# Surrogate-model predictions for real and hypothetical materials (not calculations)

With ML-DFT-r2SCAN, we obtain for amorphous SiO2/HfO2 with an oxide layer of 75% Y and 25% Dy (remark: a learned potential made the glass; this method failed a lab check; the HfO2 is largely crystalline) a threshold shift of -0.39 V.